Task: estimate the ML-r²SCAN result for the calcium tin tungsten oxide CaSnWO6 (P-31c).
Answer: longitudinal sound speed 5.3 km/s